Properties predicted by machine learning for real and hypothetical materials (not first-principles results)

## amorphous SiO2/HfO2 with a mixed-oxide dipole layer (75% La, 25% Zr)
ML-r²SCAN results
remark: a learned potential made the glass; this method failed a lab check; the HfO2 is largely crystalline
ΔV_th: -0.522 V

## amorphous SiO2/HfO2 with a mixed-oxide dipole layer (75% Sn, 25% Zr)
ML-r²SCAN results
remark: a learned potential made the glass; this method failed a lab check; the HfO2 is largely crystalline
ΔV_th: -0.057 V

## amorphous SiO2/HfO2 gate stack with 10.9×10¹⁴ cations/cm² in its ThO_x dipole layer
ML-r²SCAN results
remark: a learned potential made the glass; this method failed a lab check; the HfO2 is largely crystalline
ΔV_th: -0.413 V

## amorphous SiO2/HfO2 with an oxide layer of 50% V and 50% Bi
ML-r²SCAN results
remark: a learned potential made the glass; this method failed a lab check; the HfO2 is largely crystalline
ΔV_th: -0.459 V

## amorphous SiO2/HfO2 with a mixed-oxide dipole layer (75% Te, 25% La)
ML-r²SCAN results
remark: a learned potential made the glass; this method failed a lab check; the HfO2 is largely crystalline
ΔV_th: -0.728 V

## a-SiO2/a-HfO2 interface with ZrO_x interlayer
ML-r²SCAN results
remark: a learned potential made the glass; this method failed a lab check; the HfO2 is largely crystalline
ΔV_th: -0.091 V

## amorphous SiO2/HfO2 with an oxide layer of 75% Nd and 25% Ti
ML-r²SCAN results
remark: a learned potential made the glass; this method failed a lab check; the HfO2 is largely crystalline
ΔV_th: -0.431 V

## amorphous SiO2/HfO2 with a mixed-oxide dipole layer (75% Li, 25% Ge)
ML-r²SCAN results
remark: a learned potential made the glass; this method failed a lab check; the HfO2 is largely crystalline
ΔV_th: -0.713 V

## amorphous SiO2/HfO2 with a mixed-oxide dipole layer (75% La, 25% Tc)
ML-r²SCAN results
remark: a learned potential made the glass; this method failed a lab check; the HfO2 is largely crystalline
ΔV_th: -0.533 V

## amorphous SiO2/HfO2 with a mixed-oxide dipole layer (50% Tb, 50% Zr)
ML-r²SCAN results
remark: a learned potential made the glass; this method failed a lab check; the HfO2 is largely crystalline
ΔV_th: -0.247 V

## amorphous SiO2/HfO2 with a mixed-oxide dipole layer (75% Eu, 25% Lu)
ML-r²SCAN results
remark: a learned potential made the glass; this method failed a lab check; the HfO2 is largely crystalline
ΔV_th: -0.379 V

## amorphous SiO2/HfO2 with a mixed-oxide dipole layer (75% Rb, 25% Ta)
ML-r²SCAN results
remark: a learned potential made the glass; this method failed a lab check; the HfO2 is largely crystalline
ΔV_th: -1.589 V